Learned estimates of DFT results.

ML-r2SCAN+U predicts that LiCoBr2F (space group Fmmm) has a maximum local spin magnetic moment μ_spin within a sphere of 2.56 μB.

ML-r²SCAN gives NbVIn (space group Amm2) a maximum local spin magnetic moment μ_spin within a sphere of 1.37 μB.

ML-r2SCAN+rVV10 predicts that CsCrSnSe4 (space group Pm) has a maximum local spin magnetic moment μ_spin within a sphere of 2.97 μB.

ML-r²SCAN gives Re8Al9Ge7 (space group P3m1) a maximum local spin magnetic moment μ_spin within a sphere of 0.37 μB.

ML-r2SCAN+U gives LaAlNi3O6 (space group Pnnm) a maximum local spin magnetic moment μ_spin within a sphere of 1.63 μB.

ML-r²SCAN gives CaFeAgAs2 (space group I-4m2) a maximum local spin magnetic moment μ_spin within a sphere of 3.12 μB.

ML-r²SCAN gives La4CoGe2 (space group P2_1/m) a maximum local spin magnetic moment μ_spin within a sphere of 0.59 μB.

ML-r²SCAN predicts that Sr4LaCu11Pb2O20 (space group Pnma) has a maximum local spin magnetic moment μ_spin within a sphere of 0.51 μB.

ML-r²SCAN predicts that Mn2Ta9S6 (space group P-62m) has a maximum local spin magnetic moment μ_spin within a sphere of 1.62 μB.

ML-r2SCAN+rVV10 gives Nb2VS6 (space group C2/m) a maximum local spin magnetic moment μ_spin within a sphere of 1.58 μB.

ML-r²SCAN predicts that Gd7VP16Pt32 (space group P-1) has a maximum local spin magnetic moment μ_spin within a sphere of 7.02 μB.

ML-r2SCAN+U+rVV10 gives Mn2SnI8 (space group C2/m) a maximum local spin magnetic moment μ_spin within a sphere of 4.52 μB.

ML-r²SCAN gives NbCu4Ir (space group F-43m) a maximum local spin magnetic moment μ_spin within a sphere of 0.35 μB.

ML-r²SCAN predicts that LaNpTaMo6Se11 (space group Pm) has a maximum local spin magnetic moment μ_spin within a sphere of 3.86 μB.

ML-r²SCAN predicts that Nb2Ni2Pd (space group P4/mbm) has a maximum local spin magnetic moment μ_spin within a sphere of 0.22 μB.

ML-r²SCAN gives HfZr2SnMo2S6 (space group P4/mmm) a maximum local spin magnetic moment μ_spin within a sphere of 0.62 μB.